A fitted model's guesses for real and hypothetical materials:

Crystal, Space group, System, Method, Remark, Result
Cr2Ge(01-13) surface, P3m1, -, ML-r²SCAN, -, adsorption energy of F by r2SCAN -1.36 eV
MgGeAsP, I212121, (101) surface, ML-r2SCAN+rVV10, -, surface energy 0.92 J/m2
amorphous Si80Zr20 oxynitride with 35% N, -, -, ML-r²SCAN, a learned potential made the glass, static dielectric constant 8.1
Al2GaN3, Immm, "neutral N vacancy (V_{N}), nitrogen-rich environment", ML-r²SCAN, -, formation energy 4.45 eV